# Neural-network predictions for possibly hypothetical materials (not calculations)

Crystal & Method & Remark & Barrier height ΦBn [eV] \\
\hline
BeCu/InAlAs2(110) metal-semiconductor junction & ML-r²SCAN with HSE06 band edges & this method failed a lab check & 0.44 \\